Compound	Symmetry	System	Method	Result
PdS2	C2/c	-	ML-DFT (r2SCAN)	mean lattice thermal conductivity with one isotope of each element at 300 K by the Boltzmann equation in r2SCAN 21.6 W/(m K)
rhombohedral Gd4Cd3O9	R3	T/K = 300	ML-DFT (r2SCAN)	isotopically pure lattice thermal conductivity 2.41 W/(m K)
tetragonal SeOBr4	I4	T/K = 300	ML-r²SCAN+rVV10	isotopically pure lattice thermal conductivity 0.58 W/(m K)
monoclinic Ga4In2ScYS12	P2	T/K = 300	ML-r²SCAN+rVV10	isotopically pure lattice thermal conductivity 2.41 W/(m K)
triclinic ordered In0.4Al0.6As	P1	T/K = 300	ML-DFT (r2SCAN)	isotopically pure lattice thermal conductivity 17.4 W/(m K)
triclinic Sn3CaTe3As12P4S	P-1	-	ML-DFT (r2SCAN)	mean lattice thermal conductivity with one isotope of each element at 300 K by the Boltzmann equation in r2SCAN 1.02 W/(m K)
trigonal Ba10P6O24S	P-3	T/K = 300	ML-DFT (r2SCAN)	isotopically pure lattice thermal conductivity 0.76 W/(m K)
cubic Li2NaSb	Fm-3m	T/K = 300	ML-DFT (r2SCAN)	isotopically pure lattice thermal conductivity 3.6 W/(m K)
triclinic ordered Al0.5Ga1.5Ag2Se3O	P-1	T/K = 300	ML-DFT (r2SCAN)	isotopically pure lattice thermal conductivity 0.47 W/(m K)
Rb2Pb2O3	I213	temperature: 300	ML-DFT (r2SCAN)	mean lattice thermal conductivity with one isotope of each element at 300 K by the Boltzmann equation in r2SCAN 1.02 W/(m K)
orthorhombic Ga2PN3	Imm2	temperature: 300	ML-DFT (r2SCAN)	mean lattice thermal conductivity with one isotope of each element at 300 K by the Boltzmann equation in r2SCAN 74 W/(m K)
tetragonal PdAl4Sc8Pr2O22	P4_2/mnm	-	ML-DFT (r2SCAN)	mean lattice thermal conductivity with one isotope of each element at 300 K by the Boltzmann equation in r2SCAN 4.9 W/(m K)